These calculated values have been blurred a little, so none is exact

compound; space group; system; functional; result
monoclinic hafnium oxide; -; Ti–N complex (Ti_Hf–N_O); approximate hybrid DFT (HSE06); transition level above valence band (-2/-3) 5.3 eV
α-Al2O3; R-3c; Ti on Al's site next to Zn on Al's site; approximate hybrid DFT (HSE06); transition level above valence band (0/-1) 4.43 eV